Estimated by a model fitted to DFT

| Formula | Symmetry | System | Functional | Remark | Result |
|---|---|---|---|---|---|
| h-BN | P63/mmc | silicon-gallium pair (Si_N–Ga_B) | estimated HSE06 | shallow levels aren't counted | (4+/3+) defect level below the bottom of the conduction band 5.41 eV |
| monoclinic HfO2 | P21/c | Ag on Hf's site next to interstitial Be | ML-predicted HSE06 | shallow levels aren't counted | (+/0) defect level below the bottom of the conduction band 4.62 eV |
| 3C-SiC | F-43m | B on Si's site next to Co on Si's site | ML-predicted HSE06 | shallow levels aren't counted | (+/0) defect level below the bottom of the conduction band 2.15 eV |